# Surrogate-model predictions for real and hypothetical materials (not first-principles results)

[ML-DFT-r2SCAN] CeNiGe3 in I4mm: resistivity ρ at 300 K = 30.2 uOhm cm
[ML-r2SCAN+D3] melt-quenched amorphous Ge47Se40Sb13 (remark: a learned potential made the glass): estimated Eg excluding tail states = 1.22 eV
[ML-DFT-r2SCAN] Pd with Be in solid solution (900 K): free energy of grain boundary segregation = -0.51 eV
[ML-DFT (LDA)] Pt5Be4Cd in P4/mmm: compression modulus = 227 GPa
[ML-DFT-r2SCAN] ordered MgSe0.2S0.8 in C2/m: G-modulus = 54 GPa
[ML-DFT-HSE06] SrPt(SO4)2(20-1) in C2/m, from the bulk band edges: ionization energy = 7.79 eV
[ML-DFT-HSE06] barium tetraborate (BaB4O7) in Pnma: high-frequency dielectric constant = 3.05
[ML-DFT-HSE06] YTm3Te6 in I-42d (remark: 4f levels left out): estimated band gap = 1.18 eV
[ML-r2SCAN+rVV10] TlGe3BiTe5 in Cm: estimated band gap = 0.59 eV
[ML-G0W0 with spin-orbit coupling] Mg8In8SbP7S8 in P1: estimated band gap = 2.17 eV
[ML-DFT-r2SCAN] face-centered cubic gold, dilute Sc impurity: impurity solution energy relative to its pure element = -2.52 eV
[ML-r2SCAN+rVV10] ZrSe2 monolayer on a Cu(110) electrode: work of adhesion W_adh for rigid separation = 1.13 J/m2
[ML-DFT-r2SCAN] a-Ni87P13 (remark: a learned potential made the glass; the modulus is about 15% above a fully relaxed glass's): tensile modulus = 120 GPa
[ML-r2SCAN+U] KSc(SeO4)2 in C2/m, at 300 K: lattice thermal conductivity κ_pure of isotopically pure material = 1.17 W/mK
[ML-HSE06 with spin–orbit coupling] GaP0.375Sb0.625/In0.25Al0.3125Ga0.4375As on InP(001) (remark: this method failed a lab check): ΔEc (In0.25Al0.3125Ga0.4375As relative to GaP0.375Sb0.625) = -0.30 eV
[ML-r2SCAN+rVV10] SbTeCl(201) in Pnma: surface energy = 0.24 J/m2